Estimated by a model fitted to DFT

According to ML-predicted r2SCAN+rVV10, the LaPO₄ (010)/Pt (111) interface (remark: this method failed a lab check: a work of adhesion's change between two substrates) has a work of interfacial separation per unit area of 0.7 J/m^2.

At the ML-predicted r2SCAN+rVV10 level, the LiYF₄ (112)/W (110) interface (remark: this method failed a lab check: a work of adhesion's change between two substrates) shows a work of interfacial separation per unit area of 0.63 J/m^2.

At the ML-predicted r2SCAN+rVV10 level, Fm-3m ThP(100) on Pm-3m TiTc(100) shows an interface separation energy of 3.32 J/m^2.

According to ML-predicted r2SCAN+rVV10, cubic ZrIr₃ (111) grown on monoclinic TaTe₂ (201̄) has an interface separation energy of 1.74 J/m^2.

At the ML-predicted r2SCAN+rVV10 level, MAX-phase Ti₂GaN (0001) grown on cubic GaAs (111)A (remark: this method failed a lab check: work of separation) shows an interface separation energy of 2.9 J/m^2.

At the ML-predicted r2SCAN+rVV10 level, Pmmn CuTe(001) on P-421c Pd4S(100) shows an interface separation energy of 1.45 J/m^2.

According to ML-predicted r2SCAN+rVV10, orthorhombic IrSi (101) grown on rhombohedral AgScO₂ (0001) (remark: this method failed a lab check: work of separation) has an interface separation energy of 2.02 J/m^2.

According to ML-predicted r2SCAN+rVV10, I4/mcm Pt3Ge(112) on Fm-3m Ag(111) has an interface separation energy of 2.5 J/m^2.

According to ML-predicted r2SCAN+rVV10, rhombohedral RbHoO₂ (101̄4) grown on orthorhombic Ba₂ZnSb₂ (110) has an interface separation energy of 0.6 J/m^2.

At the ML-predicted r2SCAN+rVV10 level, cubic ZrC (100) grown on bcc Li (110) shows an interface separation energy of 1.43 J/m^2.

At the ML-predicted r2SCAN+rVV10 level, tetragonal FePt (101) grown on tetragonal Ba₂ZnN₂ (110) (remark: this method failed a lab check: work of separation) shows an interface separation energy of 1.84 J/m^2.

According to ML-predicted r2SCAN+rVV10, P4/mmm BaNb4O6(001) on P63/mmc NbSe2(0001) has an interface separation energy of 1.26 J/m^2.

At the ML-predicted r2SCAN+rVV10 level, rhombohedral NaScO₂ (101̄4) grown on cubic MgSe₂ (110) shows an interface separation energy of 0.67 J/m^2.

At the ML-predicted r2SCAN+rVV10 level, AlB2-type YSi₂ (112̄0) grown on antifluorite Ir₂P (111) shows an interface separation energy of 3.41 J/m^2.

At the ML-predicted r2SCAN+rVV10 level, P4/mmm TiAl(110) on P6/mmm TaB2(10-11) shows an interface separation energy of 3.44 J/m^2.

At the ML-predicted r2SCAN+rVV10 level, Fm-3m TiC(100) on Fm-3m DyH2(111) shows an interface separation energy of 2.13 J/m^2.

At the ML-predicted r2SCAN+rVV10 level, the MoSi₂ (110)/TiN (001) interface (remark: this method has passed no lab check, and failed one on pairs that react) shows a work of interfacial separation per unit area of 1.95 J/m^2.

According to ML-predicted r2SCAN+rVV10, hexagonal NbN (101̄2) grown on tetragonal FeF₂ (001) (remark: this method failed a lab check: work of separation) has an interface separation energy of 2.49 J/m^2.

At the ML-predicted r2SCAN+rVV10 level, monoclinic BiVO₄ (010) grown on orthorhombic MgSiN₂ (010) shows an interface separation energy of 2.13 J/m^2.

At the ML-predicted r2SCAN+rVV10 level, cubic LaRh₂ (111) grown on trigonal Pr₂O₂S (0001) (remark: this method failed a lab check: work of separation) shows an interface separation energy of 1.26 J/m^2.

At the ML-predicted r2SCAN+rVV10 level, trigonal Pr₂O₂S (0001) grown on rock-salt LiF (100) shows an interface separation energy of 0.48 J/m^2.

According to ML-predicted r2SCAN+rVV10, fcc Co (111) grown on cubic ScNiSb (110) (remark: this method failed a lab check: work of separation) has an interface separation energy of 2.9 J/m^2.

At the ML-predicted r2SCAN+rVV10 level, Na(110) on Y-ended YB2(0001) (aluminium diboride structure) (remark: this method has passed no lab check, and failed one on pairs that react) shows a work of interfacial separation per unit area of 0.93 J/m^2.

According to ML-predicted r2SCAN+rVV10, hexagonal Tm (101̄0) grown on monoclinic MoO₂ (101̄) has an interface separation energy of 4.04 J/m^2.